Estimates, from a fitted model

Columns: ML-estimated characteristic Debye temperature [K]; ML-estimated thermal conductivity [W/(m K)]; ML-estimated formation enthalpy [eV/atom]
Sm<sub>4</sub>Hf<sub>4</sub>O<sub>11</sub>: 403 8.9 -3.63
FeNi<sub>2</sub>Te<sub>2</sub>: 205 9.6 -0.21
CaFe2Sn9: 243 7.5 -0.17
Ta<sub>10</sub>NbBi<sub>6</sub>Pt<sub>2</sub>: 203 1.64 -0.15
Ho2.4Y0.6ReB7 (Cmcm): 569 7.4 -0.69
YbOs<sub>2</sub>: 228 10.3 -0.23
Ho<sub>10</sub>Sc<sub>3</sub>Rh: 187 2.04 -0.22
WCl0.52O2.48: 296 6.5 -2.00
ZrCdO<sub>3</sub>: 432 5.2 -2.81
Hf<sub>2</sub>Ni<sub>4</sub>SnAs<sub>5</sub>: 309 11.3 -0.59
LaCuGa<sub>2.25</sub>Pd<sub>0.75</sub>: 268 19.2 -0.62
TmPd4Ag: 268 45.1 -0.55
Re0.46Ti0.54: 354 50 -0.36
Fe<sub>3</sub>PtN: 325 10.4 -0.19
Mn3RhSi: 470 9.0 -0.35
LaCo<sub>0.99</sub>Zn<sub>0.01</sub>O<sub>3</sub>: 412 4.76 -2.57
PrAg2S2: 225 0.91 -1.13
TaPtGe: 253 5.6 -0.51
Si(TeO4)2 (P213): 450 6.8 -1.53
YSbIr0.1Pt0.9: 279 1.95 -1.24
Fe0.95Cr0.05Ni2In: 270 31.7 -0.15
Pr<sub>5</sub>Sn<sub>3</sub>: 211 1.59 -0.79
Ca<sub>0.12</sub>Sr<sub>0.88</sub>Pd<sub>3</sub>P: 228 16.4 -0.84
EuCdNi: 200 18.5 -0.31
Co<sub>6</sub>Cr<sub>6</sub>C: 513 4.02 -0.05
CaSbPt: 243 20.6 -1.01
Nb<sub>3</sub>Pd: 315 10.8 -0.18
Dy3Al4Sn13: 219 20.2 -0.34
CrCoBi: 253 4.27 0.05
Nb<sub>0.67</sub>Hf<sub>0.33</sub>: 185 17.2 -0.05
Pb<sub>0.11</sub>Sn<sub>0.89</sub>B: 364 20.2 0.07
RbCrS<sub>2</sub>: 318 2.29 -1.16